Approximate values from a learned model for real and hypothetical materials (not simulated directly):

AlFeB2Au (space group R-3); ML-DFT (r2SCAN); formation enthalpy: -0.1 eV/atom
C24H20BK (space group No. 121); ML-hybrid DFT (HSE06); estimated energy gap: 4.9 eV
Y6Sc6Ir5Ru5Pt2 (space group No. 65); ML-DFT (r2SCAN); estimated energy gap: 0.0 eV
ordered MgTe0.0625Se0.5S0.4375 (space group No. 121), neutral magnesium vacancy defect, in the magnesium-rich limit; ML-DFT (r2SCAN); formation energy: 4.8 eV